# Output of a DFT surrogate for possibly hypothetical materials (not first-principles results)

[ML-DFT (r2SCAN)] SrYAu₂Ga₂ (P3̄m1): enthalpy of formation = -0.82 eV atom⁻¹
[ML-r2SCAN+rVV10] SbP2H3F12 (Pc): enthalpy of formation = -2.31 eV atom⁻¹